Compound & Space group & Case & Functional & Remark & Result \\
\hline
Ag₂HgGaGeSb & #156 & - & ML-r2SCAN+D4 & - & rigidity modulus 14.2 GPa \\
ordered In₀.₅Al₀.₅N & #33 & substitutional Mg on the In site (MgIn) & ML-r2SCAN with HSE06 band edges & further charges may be stable & E(-1/0) - E_VBM 0.60 eV \\
RbPbNi2Br8 & R-3 & - & ML-r2SCAN+U+rVV10 & - & predicted electronic band gap 0.00 eV \\
(31-2) gadolinium disulfide surface & #12 & from the bulk band edges & ML-hybrid DFT (HSE06) & - & ionization potential 5.85 eV \\
SrAl4O7 & P63/m & - & ML-DFT (r2SCAN) & - & high-frequency dielectric constant 2.95 \\
Sr2O3 & P21/c & at 300 K & ML-DFT (r2SCAN) & - & phonon thermal conductivity of the isotopically pure crystal 2.69 W/(m·K) \\
(111) Zr₆Cr₂GaSi₃C₄ surface & #38 & - & ML-RPBE & - & RPBE adsorption energy of O -1.77 eV \\
(001) Pu₂RuAl₄Sn₂ surface & #139 & - & ML-DFT (r2SCAN) & - & adsorption energy E_ads of O at the r2SCAN level -1.07 eV \\
In₃Os on a-SiO₂ & - & - & ML-DFT (r2SCAN) & a learned potential made the glass & rigid work of separation 0.09 J/m² \\
fcc palladium & - & isolated Zn solute atom & ML-DFT (r2SCAN) & - & impurity solution energy relative to its pure element -1.49 eV \\
Zn₀.₆₂₅Mg₀.₃₇₅S₀.₈₇₅Se₀.₁₂₅/Hg₀.₃₁₂₅Zn₀.₆₈₇₅S₀.₁₂₅Se₀.₈₇₅ heterojunction on ZnSe(001) & - & - & ML-HSE06 with spin–orbit coupling & this method failed a lab check & conduction band step from Zn₀.₆₂₅Mg₀.₃₇₅S₀.₈₇₅Se₀.₁₂₅ to Hg₀.₃₁₂₅Zn₀.₆₈₇₅S₀.₁₂₅Se₀.₈₇₅ -1.07 eV \\
Rh₂Pt₆Zn & #136 & - & ML-DFT (r2SCAN) & - & predicted electronic band gap 0.00 eV \\
Li2CN2 & I4/mmm & Gd on Li's site, in the growth that favours it most & ML-r2SCAN with HSE06 band edges & further charges may be stable & ΔH_f (E_F = E_VBM + E_g/2) 3.31 eV \\
fluorite-type NiSi₂(110)/Rb₂PtN₂(11-20) (P-3m1) & - & - & ML-r2SCAN+rVV10 & this method failed a lab check & separation work 0.97 J/m² \\
Be₃OSe₂ & #169 & - & ML-r2SCAN+rVV10 & - & formation energy -1.48 eV per atom \\
Cu₂MgSnTe₄ & #121 & substitutional Ni on the Sn site (NiSn) & ML-r2SCAN+rVV10 with HSE06 band edges & further charges may be stable & E(-1/0) - E_VBM 0.35 eV \\
LaYAs2O6 & P3m1 & - & ML-r2SCAN and r2SCAN+rVV10 & - & high-frequency dielectric constant 3.61 \\
CsKPbCl₆ & #149 & - & ML-r2SCAN+rVV10 & - & formation energy -1.56 eV per atom \\
YP₂ & #139 & - & ML-r2SCAN, quasi-harmonic to first order & - & α_V/3 at room temperature (r2SCAN) 12.8 ppm/K \\
La2CuSi3 & P-6m2 & - & ML-DFT (r2SCAN) & - & ħω_p 3.15 eV \\
Zr3Ir on H-terminated diamond(111) & - & - & ML-r2SCAN with HSE06 band edges & this method failed a lab check & n-SBH 4.13 eV \\
YIr in contact with InAs(100) & - & - & ML-DFT (r2SCAN) & - & energy per unit interface area -0.33 J/m² \\
Lu₆Sc₃Al₄GaO₂₁ & #2 & - & ML-DFT (r2SCAN) & without LO-TO splitting & ω_max(Γ) 734 1/cm \\
La₃SnSi & #63 & - & ML-r2SCAN+rVV10 & - & predicted electronic band gap 0.00 eV \\